Surrogate-model predictions

## monoclinic HfO<sub>2</sub>, niobium–copper defect pair (Nb<sub>Hf</sub>–Cu<sub>i</sub>)
ML-predicted HSE06 results
remark: shallow levels aren't counted
transition level above valence band (+2/+1): 3.43 eV

## A-type La<sub>2</sub>O<sub>3</sub>, fluorine–strontium defect pair (F<sub>O</sub>–Sr<sub>La</sub>)
ML-HSE06 results
remark: shallow levels aren't counted
transition level above valence band (0/-2): 5.11 eV

## 3C-SiC (space group F-43m), Be on C's site next to Ga on C's site
ML-predicted HSE06 results
remark: shallow levels aren't counted
transition level above valence band (0/-1): 1.32 eV

## monoclinic ZrO<sub>2</sub> (space group P2<sub>1</sub>/c), magnesium–oxygen defect pair (Mg<sub>Zr</sub>–O<sub>i</sub>)
ML-HSE06 results
remark: shallow levels aren't counted
transition level above valence band (0/-2): 1.75 eV

## ordered Hf<sub>0.5</sub>Zr<sub>0.5</sub>O<sub>2</sub> (space group Pc), aluminum–tungsten defect pair (Al<sub>Zr</sub>–W<sub>Hf</sub>), ordered alloy structure
ML-HSE06 results
remark: shallow levels aren't counted
transition level above valence band (+2/+1): 0.68 eV

## α-GaN, cadmium–tungsten defect pair (Cd<sub>Ga</sub>–W<sub>Ga</sub>)
surrogate HSE06 results
remark: shallow levels aren't counted
transition level above valence band (+2/+1): 1.66 eV

## rutile GeO2 (space group P42/mnm), O on Ge's site next to a vacancy of O
estimated HSE06 results
remark: shallow levels aren't counted
transition level above valence band (-1/-2): 3.44 eV

## anatase TiO<sub>2</sub>, indium–tin defect pair (In<sub>Ti</sub>–Sn<sub>Ti</sub>)
surrogate HSE06 results
remark: shallow levels aren't counted
transition level above valence band (+1/0): 0.72 eV